Formula; Symmetry; System; Method; Remark; (0/+) thermodynamic transition level above the valence band edge [eV]
orthorhombic La5Si3N9; Cmce; C substituting for N (C_N); ML-DFT-HSE06; further charges may be stable; 0.4